Neural-network predictions (not first-principles results):

* Lu3ScO6 (space group R-3), Cr on the Lu site: ML-r2SCAN with HSE06 band edges (remark: further charges may be stable) (+/0) CTL above the VBM 1.7 eV
* Hg0.125Zn0.875Se0.9375Te0.0625/Si on Si0.25Ge0.75(001): ML-HSE06 with spin–orbit coupling (remark: this method failed a lab check) band offset VBM(Hg0.125Zn0.875Se0.9375Te0.0625) − VBM(Si) -0.4 eV